Values estimated by a neural network for possibly hypothetical materials

ML-r²SCAN run on ordered Cs2ZnSi0.5Sn0.5 (P-1, #2) finished: m_h = 1.70 m_0
ML-r2SCAN+rVV10 run on C9H9VNaO7AsTe (P-1, #2) finished: m_h = 5.8 m_0
ML-r2SCAN+rVV10 run on MgZnSe2 (Cm) finished: m_h = 0.92 m_0
ML-r2SCAN+rVV10 run on C16H9ClI3N3O2 (Pc, #7) finished: m_h = 4.6 m_0
ML-r2SCAN+U run on RaSrCu2O4 (P4/mmm, #123) finished: m_h = 0.61 m_0
ML-HSE06 with spin-orbit coupling where it matters, averaged at 300 K run on Fr5InTe4 (P-6m2), carriers: holes finished: average hole effective mass (HSE06) = 1.66 m_0
ML-r2SCAN+U run on W4PdO12 (P-1, #2) finished: m_h = 2.10 m_0
ML-r²SCAN run on Cs2RbGdF6 (P21/c, #14) finished: m_h = 21.9 m_0
ML-r²SCAN run on Ba2Ca5B4Se13 (C2/c, #15) finished: m_h = 1.94 m_0
ML-r²SCAN run on FrSi(P2O7)F (R-3, #148) finished: m_h = 5.3 m_0
ML-r2SCAN+rVV10 run on BiSI (bismuth thioiodide) (P3m1, #156) finished: m_h = 1.14 m_0
ML-r²SCAN run on SrCd(SeO4)2 (R-3, #148) finished: m_h = 3.8 m_0
ML-r²SCAN run on Mn2TiO4 (manganese orthotitanate) (Fd-3m, #227) finished: m_h = 3.03 m_0
ML-r2SCAN+rVV10 run on ZnInAlTeSe3 (P1, #1) finished: m_h = 0.71 m_0
ML-r2SCAN+rVV10 run on K2NiSb2 (Cmcm) finished: m_h = 2.20 m_0
ML-r2SCAN+rVV10 run on ordered CsBe2CdAgTe2.5Se1.5 (P2, #3) finished: m_h = 0.67 m_0
ML-HSE06 with spin-orbit coupling where it matters, averaged at 300 K, over all directions run on Mg4InAsTe4 (Cmc21, #36), carriers: holes finished: average hole effective mass (HSE06) = 0.93 m_0
ML-r²SCAN run on Li2GeO2 (Ibam, #72) finished: m_h = 1.01 m_0
ML-r²SCAN run on Sr3Ca2Si2N6 (C2/c) finished: m_h = 1.56 m_0
ML-r²SCAN run on Pu3Zr2Pd5O20 (Pnn2, #34) finished: m_h = 5.5 m_0
ML-r2SCAN+rVV10 run on Na21Ac2Gd7NCl45 (R-3) finished: m_h = 18.9 m_0
ML-r²SCAN run on SrCuO2I (Cmcm, #63) finished: m_h = 1.15 m_0
ML-r²SCAN run on CuSc5O8 (F-43m, #216) finished: m_h = 11.3 m_0
ML-r²SCAN run on LaHO (lanthanum hydride oxide) (P4/nmm, #129) finished: m_h = 1.04 m_0
ML-r2SCAN+rVV10 run on K2SeO3 (P-3) finished: m_h = 4.4 m_0
ML-r2SCAN+rVV10 run on Hf4H5N3O5 (Cmc21, #36) finished: m_h = 1.81 m_0
ML-r2SCAN+U run on SrNi2O4 (P21/m, #11) finished: m_h = 2.23 m_0
ML-HSE06 + spin-orbit coupling run on TmY3Se3S3 (I213, #199) finished: m_h = 0.80 m_0
ML-r²SCAN run on TaZnGaPtF12 (R3m, #160) finished: m_h = 17.3 m_0
ML-r²SCAN run on V4Sb9Te4As3S12 (I-42m, #121) finished: m_h = 2.45 m_0
ML-r²SCAN run on Na4Nb2O7 (C2/m, #12) finished: m_h = 4.9 m_0
ML-r2SCAN+rVV10, averaged at 300 K run on Ba4ZrB5O7F13 (Pm) finished: ⟨m_h*⟩ = 13.5 m_0